Properties predicted by machine learning (not calculations).

MoMnHf2O8 (I41md) by ML-r2SCAN+U → vibrational Helmholtz energy A_vib at 200 K 54.2 meV per atom
CaAg4Ge2S7 (Pm) by ML-r2SCAN → vibrational Helmholtz energy A_vib at 200 K 2.8 meV per atom
Ca3N2P (P-62m) by ML-r2SCAN+rVV10 → vibrational Helmholtz energy A_vib at 200 K 41.7 meV per atom
Rb3B3O7H2 (Pnma) by ML-r2SCAN → vibrational Helmholtz energy A_vib at 200 K 106.4 meV per atom
Zr2NiSrO6 (C2/c) by ML-r2SCAN+U → vibrational Helmholtz energy A_vib at 200 K 49.3 meV per atom
Co2Mg3YLi13 (Pmm2) by ML-r2SCAN → vibrational Helmholtz energy A_vib at 200 K 25.1 meV per atom
Mo3Fe2Cr2Hf4Cs2O24 (R-3) by ML-r2SCAN+U → vibrational Helmholtz energy A_vib at 200 K 53.5 meV per atom
ordered BaRaTe1.5S0.5 (P4/nmm) by ML-r2SCAN+rVV10 → vibrational Helmholtz energy A_vib at 200 K -29.7 meV per atom
Ga4Ti3 (Immm) by ML-r2SCAN → vibrational Helmholtz energy A_vib at 200 K 17.0 meV per atom
Al2Ga3Se3S2O20F5 (P-1) by ML-r2SCAN → vibrational Helmholtz energy A_vib at 200 K 73.4 meV per atom
Lu2GdLiSe5 (P1) by ML-r2SCAN+rVV10 → vibrational Helmholtz energy A_vib at 200 K -2.7 meV per atom
AlOF (aluminum oxyfluoride) (Pmmn) by ML-r2SCAN+rVV10 → vibrational Helmholtz energy A_vib at 200 K 78.3 meV per atom
Ra4SbPO (I4mm) by ML-r2SCAN+rVV10 → vibrational Helmholtz energy A_vib at 200 K -25.5 meV per atom
CaLaSiFeO6 (Pc) by ML-r2SCAN+U → vibrational Helmholtz energy A_vib at 200 K 59.9 meV per atom
CaVRhO6 (P42/nmc) by ML-r2SCAN+U → vibrational Helmholtz energy A_vib at 200 K 57.8 meV per atom
HgIn2Se3S (P1) by ML-r2SCAN+rVV10 → vibrational Helmholtz energy A_vib at 200 K -10.0 meV per atom